Estimated by a model fitted to DFT

Q: What does estimated r2SCAN give for the Re_Pt-V_Pt pair in Pt (fcc)?
A: The migration energy is 1.67 eV.

Q: What does ML-HSE06 give for the first-neighbour pair formed by P at a site normally held by Si and the Na-on-Hf substitution in zircon-type HfSiO4?
A: The Fermi-level-dependent binding energy at mid-gap is 1.29 eV.